Machine-learning estimates, not calculations

PdCoO2(0001) (R-3m) with a HoHg(111) (Pm-3m) overlayer; ML-r2SCAN+rVV10; work of separation: 4.7 J/m²
TeO3(0001) (R-3c) with a SrCl2(111) (Fm-3m) overlayer; ML-r2SCAN+rVV10; work of separation: 0.8 J/m²
Pnnm CrB4(101) on Fdd2 Ag2O3(010); ML-r2SCAN+rVV10 (remark: this method failed a lab check: work of separation); work of separation: 6.2 J/m²
I41md NbP(103) on I-42d CuAlSe2(101); ML-r2SCAN+rVV10 (remark: this method failed a lab check: work of separation); work of separation: 1 J/m²
TaN(10-10) (P-62m) with a PrHg(110) (Pm-3m) overlayer; ML-r2SCAN+rVV10; work of separation: 3.3 J/m²
Pb(111)/C49-structured TiSi2(111); ML-r2SCAN+rVV10 (remark: this method has passed no lab check, and failed one on pairs that react); work of separation: 1.1 J/m²
P-4m2 InGaSb2(100) [zincblende (110)] on F-43m ScPtSb(110); ML-r2SCAN+rVV10; work of separation: 1.8 J/m²
GaN(110) (F-43m) with a Cu(100) (Fm-3m) overlayer; ML-r2SCAN+rVV10 (remark: this method failed a lab check: work of separation); work of separation: 1.9 J/m²